A fitted model's guesses for possibly hypothetical materials (not simulated directly).

R-3m KDyS2(10-14) on Imma NiFe2O4(100) [spinel (110)]; ML-r²SCAN+rVV10 (remark: this method failed a lab check); work of separation per unit area 1.20 J/m²
AgCuSc₂ZrHfS₈ in Imma; ML-r²SCAN+rVV10; r2SCAN-BTE orientationally averaged lattice thermal conductivity at 300 K in the isotopically pure limit 2.20 W m-1 K-1
NbY₃O₇ in P1̄; ML-r²SCAN and PBEsol; high-frequency dielectric constant ε_∞ 4.90
Ga₄C₃ in R3̄m; ML-revTPSS; heat of formation 0.22 eV atom⁻¹